Approximate values: calculated results with some random noise added.

According to approximate r2SCAN, the segregation energy per point defect for a Σ9(221) grain boundary in W with S for its tight atom, in a 2-fold cell equals about -3.4 eV.
For a (10-12) grain boundary in Ru with its tight atom taken out, in a 3-fold cell, the segregation energy per point defect at the approximate r2SCAN level of theory is about -1.39 eV.
Here the segregation energy per point defect for the Ru(20-21) GB with O_i at site 1 is given by approximate r2SCAN (VASP, on a learned potential's structure, coarse mesh) as about -0.9 eV.
System: the Mo Σ3(110) twist GB with substitutional S at the open site; functional: approximate LDA (VASP, on a learned potential's structure, mesh ang: 32); segregation energy per point defect: about -0.65 eV.
What does approximate r2SCAN (VASP, cutoff ev: 450, mesh ang: 45) give for the segregation energy per point defect of a Σ = 5 (310) boundary in cobalt containing carbon in interstitial void 1? -0.83 eV.
With the approximate r2SCAN functional, the segregation energy per point defect for a (10-11) grain boundary in Ru with its roomy atom taken out works out to about 0.09 eV.
Approximate r2SCAN segregation energy per point defect for a (10-11) grain boundary in Ru with C in hole 3 and C for its tight atom: about -1.17 eV.
The approximate r2SCAN (VASP, on a learned potential's structure, cutoff ev: 450, mesh ang: 32, semicore: True) result for the segregation energy per point defect of a (10-13) grain boundary in Ru with O in hole 1 and O in hole 2 and O for its tight atom is -1.72 eV.
Using approximate r2SCAN (Ansatz, on a learned potential's structure, mesh ang: 32), we find that the segregation energy per point defect for a Σ9(114) grain boundary in Cu with O at interstitial site 1 is -1.07 eV.
The approximate r2SCAN result for the segregation energy per point defect of a Σ7(123) grain boundary in Ir (structure 2) with Si at interstitial site 3 is about -2.33 eV.
With exchange and correlation described by approximate LDA (VASP, on a learned potential's structure, mesh ang: 32), the segregation energy per point defect for a Σ11(113) grain boundary in Rh with S in hole 1 is -0.4 eV.
According to approximate r2SCAN, the segregation energy per point defect for the Ru(10-12) GB with O_i at site 2 equals about -1.80 eV.
The approximate r2SCAN data give the segregation energy per point defect for a Σ3(111) boundary in molybdenum with one atom removed from the tightest site per 2-fold cell as about -1.8 eV.
In the approximate r2SCAN description of a (10-15) grain boundary in Ru with C in hole 1 and C in hole 3 and O for its tight atom, the segregation energy per point defect is -1.58 eV.
